OK so GaCe has an ML-estimated longitudinal sound speed of 3.73 km/s.